Estimated by a model fitted to DFT

1. zinc-blende GaP, nearest-neighbor pair of a vacant P site and a vacant P site: ML-estimated HSE06 (remark: shallow levels aren't counted) -2/-3 thermodynamic level below the CBM 0 eV
2. zinc-blende SiGe, interstitial N atom immediately neighbouring the P-on-Si substitution, an ordered alloy: ML-predicted HSE06 (remark: shallow levels aren't counted) transition level below conduction band (+1/0) 1.01 eV
3. wurtzite GaN, one Ca atom in place of a host Ga atom adjacent to a single Ag atom replacing Ga: ML-estimated HSE06 (remark: shallow levels aren't counted) energy of the -2/-3 transition below the conduction band bottom 0.97 eV
4. m-HfO2, lithium atom at an interstitial site beside an oxygen vacancy: estimated HSE06 (remark: shallow levels aren't counted) transition level below conduction band (+3/+1) 2.29 eV
5. HfZrO4 (Pc), complex of a La atom occupying a Hf site and substitutional Sc on the Hf sublattice, an ordered alloy: ML-estimated HSE06 (remark: shallow levels aren't counted) distance of the 0/-2 level below the conduction band 4.3 eV
6. α-Al2O3, Y on Al's site next to interstitial Cl: surrogate HSE06 (remark: shallow levels aren't counted) CBM-referenced depth of ε(+1/0) 4.91 eV
7. baddeleyite (ZrO2), Se on the O sublattice directly beside a single Ga atom replacing Zr: estimated HSE06 (remark: shallow levels aren't counted) energy of the +3/+1 transition below the conduction band bottom 3.93 eV
8. zircon-type HfSiO4, Y_Si-Mn_i pair: ML-predicted HSE06 (remark: shallow levels aren't counted) transition level below conduction band (+1/0) 3.65 eV